Please note that all values here are machine-learned estimates of the indicated method's results, not actual calculations or measurements. Some random noise has been added.

Applied to an overlayer of CuAu(101) on rhombohedral perovskite-type LaAlO3(10-10) with S at a dose of 6.4e14 cm^-2 at the buried interface (remark: this method failed a lab check: a work of adhesion's change between two substrates), surrogate r2SCAN+rVV10 gives the impurity-modified work of separation as 0.8 J/m².
Turning to WS2 (P63/mmc) containing the Br-on-S substitution and a single Zn interstitial as nearest neighbours, the surrogate HSE06 complex binding energy (sum of the two neutral formation energies minus that of the neutral pair) amounts to about 0.28 eV.
With the surrogate r2SCAN functional, the interface segregation energy (referenced to the dopant inside the semiconductor, negative if the best interface site attracts it) for substitutional B at the interface of Ge(001) with an overlayer of amorphous TiO2 (remark: an idealized interface; a learned potential made the glass) works out to about -1.70 eV.
Evaluating the relaxed interfacial work of separation for Sn(100) in contact with ZrN(110) (rock salt structure) across an interface containing an amount of O equivalent to 1.20 ML (remark: this method has passed no lab check, and failed one on pairs that react) with surrogate r2SCAN+rVV10 gives 1.30 J/m2.
Next is Ge (Fd-3m) containing a substitutional W atom and Cl at a site normally held by Ge as nearest neighbours, where surrogate HSE06 puts the pairing energy (isolated neutral defects minus neutral pair, positive if bound) at 1.8 eV.
With surrogate r2SCAN, the interfacial segregation energy for Ga on the Si sublattice at the Si(110) face beneath a layer of IrSi (remark: an idealized interface) is -1.3 eV.
The segregation energy (best interface site versus semiconductor bulk, negative values favour pile-up) that surrogate r2SCAN assigns to the LaGe/Si(111) interface with Sn on a host lattice site (remark: an idealized interface) is -0.62 eV.
In surrogate r2SCAN, the relaxed work of adhesion associated with a film of Ag(111) on W2C(111) (ζ-Fe2N structure) with 1.1e15 atoms/cm² of O at the interface (remark: not checked against measurements) is 0.80 J/m2.
The predicted complex binding energy (sum of the two neutral formation energies minus that of the neutral pair) for AlAs containing Mg at a site normally held by Al and H substituting for As as nearest neighbours, using surrogate HSE06, is about 1.53 eV.
With exchange and correlation described by surrogate HSE06, the pair dissociation energy (energy needed to split the neutral pair into isolated neutral defects) for Cr substituting for Si immediately neighbouring one Cu atom in place of a host Si atom in silicon is about 1.02 eV.
Question: For B substituting for Si at the interface of Ba on Si(001) (remark: an idealized interface), what is the segregation energy (negative when the best interface site is more stable than a site inside the semiconductor) in surrogate r2SCAN? Answer: -0.2 eV.
The surrogate HSE06 number for the binding energy (neutral pair relative to its separate neutral parts, positive if bound) of a complex of Cl at a site normally held by C and an extra Cl atom between lattice sites at nearest-neighbour separation in 4H-SiC is about 2.4 eV.
In the case of ZrO2 containing Sc at an interstitial site and N occupying one O site as nearest neighbours, the pair binding energy (neutral charge states, negative if unbound) from surrogate HSE06 is 4.0 eV.
For a system consisting of the Sc_i defect located at the Si(001)/amorphous Tb2O3 boundary (remark: an idealized interface; a learned potential made the glass), the surrogate r2SCAN interfacial segregation energy is -4.1 eV.
